Surrogate-model predictions

1. Al2O3, Ag_i in charge state 0, θ-phase: estimated r2SCAN migration barrier 0.18 eV
2. HfO2 in Pca21, Co on interstitial sites with charge +1, polar orthorhombic: estimated r2SCAN activation energy for migration 1.91 eV
3. WSe2 in P63/mmc, H_i carrying total charge -1, bulk 2H: ML-predicted HSE06 energy barrier for diffusion (excluding formation) 0.98 eV
4. zinc-blende ZnTe, interstitial S atoms, q = 0: ML-predicted r2SCAN migration barrier 0.56 eV
5. ZnO in P63mc, interstitial B diffusion, wurtzite, charge -1: estimated r2SCAN hopping barrier for long-range diffusion 1.3 eV
6. GaN in P63mc, Sn on interstitial sites carrying total charge 0, wurtzite: ML-estimated r2SCAN migration barrier 1.43 eV
7. SiO2 in P3221, Bi migration by the interstitial mechanism, α-quartz, charge +5: ML-r2SCAN kinetic barrier to long-range diffusion 1.41 eV
8. diamond, As on interstitial sites in the -1 charge state: surrogate r2SCAN migration barrier 5.13 eV
9. HfSiO4 in I41/amd, Mn on interstitial sites in the +2 charge state, zircon-type: ML-predicted HSE06 rate-limiting migration barrier 0.44 eV
10. 3C-SiC, Hf on the Si site paired with a Si vacancy with charge +2: ML-predicted r2SCAN kinetic barrier to long-range diffusion 5.93 eV
11. ZrO2 in P42/nmc, Ge_Zr–V_Zr pair [-4], tetragonal: surrogate HSE06 long-range migration barrier 2.88 eV
12. orthorhombic NiSi, Cl(Ni) diffusing via V(Ni): ML-predicted r2SCAN migration energy 2.19 eV
13. rhombohedral LiTaO3, interstitial Fe atom in charge state +3: ML-estimated r2SCAN rate-limiting migration barrier 2.16 eV
14. Y3Al5O12 in Ia-3d, +1 state of interstitially diffusing Sb, garnet: estimated r2SCAN hopping barrier for long-range diffusion 0.78 eV
15. zinc-blende ZnSe, Sb(i)^+3: ML-estimated r2SCAN migration barrier 1.13 eV
16. GaSb in F-43m, B_Ga with a neighbouring V_Ga carrying total charge 0, zinc-blende: ML-estimated r2SCAN activation energy for migration 2.19 eV